W2C (101)/Ni (111) interface by ML-r²SCAN+rVV10 (remark: this method failed a lab check) → interfacial cleavage energy 4.27 J m⁻²